Learned estimates of DFT results for real and hypothetical materials:

CuPdTeO$_{6}$ (C2/c) by ML-r²SCAN+rVV10 → E$_{form}$ -0.80 eV/atom
AuGeTe (P2$_{1}$3) by ML-r²SCAN+rVV10 → E$_{form}$ -0.04 eV/atom
Cu6Li (Cmcm) by ML-DFT (r2SCAN) → E$_{form}$ 0.00 eV/atom
ErFSi (P6$_{3}$mc) by ML-DFT (r2SCAN) → E$_{form}$ -2.22 eV/atom
LaMn$_{2}$Co$_{9}$ (R$\bar{3}$m) by ML-DFT (r2SCAN) → E$_{form}$ -0.02 eV/atom
Nb$_{25}$Cr$_{20}$Ru$_{3}$Au$_{2}$ (Cm) by ML-DFT (r2SCAN) → E$_{form}$ 0.06 eV/atom
Be$_{4}$Co$_{8}$SiO$_{3}$ (R3m) by ML-DFT (r2SCAN) → E$_{form}$ -0.80 eV/atom
Cs$_{2}$LiScBi$_{2}$ (Ibam) by ML-r²SCAN+rVV10 → E$_{form}$ -0.75 eV/atom